Provenance: each value below was estimated by a machine-learned model emulating the named method, and none was calculated or measured. Some random noise has been added.

In the case of Li at a site normally held by Mo paired with Ba at a site normally held by Mo at nearest-neighbour distance in bulk 2H-MoS2 (remark: all defects neutral), the defect-defect binding energy from surrogate HSE06 is 1.0 eV.
For reference, the surrogate HSE06 pairwise binding energy for a complex of a vacancy left by a missing Mg atom and the Sc_Mg substitutional defect at nearest-neighbour separation in rock-salt MgO (remark: all defects neutral) is 4.6 eV.
Using surrogate HSE06, we find that the pair dissociation energy (energy needed to split the neutral pair into isolated neutral defects) for the F_O substitutional defect and the Bi-on-O substitution on neighbouring sites in anatase TiO2 is 1.7 eV.
Based on surrogate HSE06, the neutral binding energy (referenced to the two isolated neutral defects, positive if pairing is favoured) for a vacant O site and the Ca-on-Sr substitution on neighbouring sites in tetragonal SrTiO3 is estimated at 1.1 eV.
As for a complex of a single Si atom replacing As and the Cr_i defect at nearest-neighbour separation in AlAs (F-43m), the defect-pair binding energy (all species neutral, positive for attraction) with surrogate HSE06 comes out at about 2.26 eV.
Entry for the Se_Sb substitutional defect adjacent to the Pd_i defect in GaSb (remark: all defects neutral): surrogate HSE06 defect-defect binding energy = 0.6 eV.
The binding energy (drop in energy from two distant neutral defects to one neutral pair) obtained with surrogate HSE06 for one S atom in place of a host As atom as a nearest neighbour of a single Hf atom replacing B in zinc-blende BAs is 1.5 eV.
The surrogate HSE06 neutral-pair binding energy for bixbyite Y2O3 containing Ga on the Y sublattice and the As-on-O substitution as nearest neighbours is 1.86 eV.
Method: surrogate HSE06; property: complex binding energy (sum of the two neutral formation energies minus that of the neutral pair); structure: Si3N4 with substitutional O on the N site sitting right next to Br at a site normally held by N; value: about 1.37 eV.
We report the surrogate HSE06 binding energy (drop in energy from two distant neutral defects to one neutral pair) for a complex of Zn at an interstitial site and the N_C substitutional defect at nearest-neighbour separation in 4H-SiC as 1.3 eV.
Density functional theory with surrogate HSE06 puts the neutral-state binding energy for Li substituting for B as a nearest neighbour of one Sb atom in place of a host B atom in BN (P63/mmc) at 4.9 eV.
Evaluating the neutral-pair binding energy for Al on the Mo sublattice with substitutional Si on the Mo site as its nearest neighbour in monolayer MoSe2 with surrogate HSE06 gives 1.0 eV.
With exchange and correlation described by surrogate HSE06, the binding energy (neutral pair relative to its separate neutral parts, positive if bound) for Sn substituting for Cd and a single Ru interstitial in adjacent positions in the zinc-blende CdTe lattice is 0.9 eV.
What does surrogate HSE06 give for the complex binding energy (sum of the two neutral formation energies minus that of the neutral pair) of the nearest-neighbour configuration of Si at a site normally held by N and one Hf atom in an interstitial position in AlN (P63mc)? about 5.2 eV.
The entry for the nearest-neighbour configuration of the Al interstitial and interstitial Fe in anatase TiO2 records the surrogate HSE06 complex binding energy (sum of the two neutral formation energies minus that of the neutral pair) as -0.3 eV.
What does surrogate HSE06 give for the binding energy (drop in energy from two distant neutral defects to one neutral pair) of one Cu atom adsorbed on the sheet next to Co substituting for Te in monolayer MoTe2? about 2.0 eV.
For one Zn atom in an interstitial position and Au on the B sublattice side by side in cubic BN, the surrogate HSE06 pair binding energy (energy of the isolated neutral defects minus that of the neutral pair) is about 4.12 eV.
Our surrogate HSE06 estimate of the binding energy (separated minus paired, all defects neutral) for an interstitial Na atom and N occupying one O site on neighbouring sites in ZrO2 (P21/c) is 3.4 eV.
